Estimates, from a fitted model

# ML-estimated Young's modulus [gigapascals]
LiLuH4 [I41/a]: 103
SeSb: 45.7
Sr₂LuSbO₆: 194
Cr3AsTe3: 78
Al₀.₈Co₆.₃₂W₀.₆₆Mo₀.₂₂: 259
IrZrWC₃: 380
Ta₀.₅V₀.₅C: 495
Al₄(P₂Se₆)₃: 29.6
Al0.24Ga0.76PO4: 68
Er₀.₇₅Ho₀.₂₅: 68
P₃Fe₂N₈H₂₇: 27.1
Ba₂TbTaO₆ [Fm-3m, cubic]: 207
Mg₂AlCr₂: 112
LaBa2Si2 [I4/mmm]: 52
VCuCo: 198
SrBVO5 [P3121]: 116